# Estimates from a network trained on simulations for materials that may not exist (not simulated directly)

In0.25Al0.0625Ga0.6875Sb/In0.875Ga0.125As on InAs(001) | ML-HSE06+SOC (remark: this method failed a lab check) | ΔE_v (In₀.₂₅Al₀.₀₆₂₅Ga₀.₆₈₇₅Sb relative to In₀.₈₇₅Ga₀.₁₂₅As): 0.65 eV
NdBi3C2F4 in P-1, (101) surface | ML-r2SCAN+rVV10 (remark: 4f levels left out) | ionization potential: 4.49 eV
ZrPN₃ in C2/c, monoclinic, at 300 K | ML-r²SCAN | isotope-pure lattice thermal conductivity (LTC): 8.7 W m⁻¹ K⁻¹
Ti10Ta5C12 in R3, (4-3-11) surface | ML-r²SCAN | surface energy γ: 2.25 J/m2